Approximate values from a learned model for known or invented materials (not first-principles results)

We ran ML-r²SCAN on EuInPd6 (#123) and found that its Drude plasma frequency is 3.27 eV. When BPd3 (#62) is calculated with ML-r²SCAN, the Drude plasma frequency is 4.45 eV. We ran ML-r²SCAN on BaPtSi2P (I4mm) and found that its Drude plasma frequency is 4.17 eV. When AgMo24Si7 (#204) is calculated with ML-r²SCAN, the Drude plasma frequency is 3.91 eV. We ran ML-r²SCAN on Zr4Fe4P2Ir3Rh3 (C2) and found that its Drude plasma frequency is 1.99 eV. When Cr4MoWSe10 (Cmm2) is calculated with ML-r2SCAN+rVV10, the Drude plasma frequency is 0.73 eV. We ran ML-r²SCAN on CaY2Cu15 (P6/mmm) and found that its Drude plasma frequency is 4.82 eV. We ran ML-r²SCAN on ScMgNb (P4/nmm) and found that its Drude plasma frequency is 3.51 eV. When Y5Rh2Se2 (Cmce) is calculated with ML-r²SCAN, the Drude plasma frequency is 1.84 eV. We ran ML-r²SCAN on ZrTa3As2 (I41/a) and found that its Drude plasma frequency is 2.44 eV. We ran ML-r2SCAN+rVV10 on Cr2N2Nb (#12) and found that its Drude plasma frequency is 2.32 eV. When Li5N8V4 (#5) is calculated with ML-r²SCAN, the Drude plasma frequency is 1.14 eV. We ran ML-r²SCAN on Mo4Tc3V3W2 (#65) and found that its Drude plasma frequency is 6.00 eV. When hafnium diantimonide (#129) is calculated with ML-r²SCAN, the Drude plasma frequency is 4.23 eV. We ran ML-r²SCAN on Pd3PtY4 (#1) and found that its Drude plasma frequency is 3.43 eV. We ran ML-r²SCAN on Au2InSr2 (#127) and found that its Drude plasma frequency is 4.11 eV. When Ga3Si4SnSr2 (#115) is calculated with ML-r²SCAN, the Drude plasma frequency is 5.51 eV. We ran ML-r2SCAN, from the Fermi surface on Pd2Sc5 (#72) and found that its mean plasma energy ħω_p is 1.81 eV. We ran ML-r²SCAN on Zr10Ga6AsOs2N4 (P-1) and found that its Drude plasma frequency is 2.02 eV. When Cu15Ga3In14Mn16Nb6 (#123) is calculated with ML-r²SCAN, the Drude plasma frequency is 2.91 eV. When Fe3Mo3N2PdRu3 (#47) is calculated with ML-r²SCAN, the Drude plasma frequency is 3.11 eV. We ran ML-r²SCAN on PS2Sc4 (#63) and found that its Drude plasma frequency is 2.24 eV. When BNTiZr (#160) is calculated with ML-r²SCAN, the Drude plasma frequency is 3.43 eV. We ran ML-r²SCAN on LaMgSrZr (#59) and found that its Drude plasma frequency is 2.26 eV. We ran ML-r²SCAN on B4CrTa (#191) and found that its Drude plasma frequency is 4.18 eV. When AlPt3Zr4 (#123) is calculated with ML-r²SCAN, the Drude plasma frequency is 4.49 eV. We ran ML-r²SCAN on BaPa2Sr3Zn8 (#187) and found that its Drude plasma frequency is 2.36 eV. When InMgSr (#129) is calculated with ML-r²SCAN, the Drude plasma frequency is 3.73 eV. We ran ML-r²SCAN on Ca3GdRh6Ti2 (#65) and found that its Drude plasma frequency is 3.75 eV. We ran ML-r²SCAN on Mn4SnY (#216) and found that its Drude plasma frequency is 1.96 eV. We ran ML-r²SCAN on Ag2BaCa (#123) and found that its Drude plasma frequency is 4.66 eV. We ran ML-r²SCAN on C3Ca2CoGe12O6 (#157) and found that its Drude plasma frequency is 1.36 eV.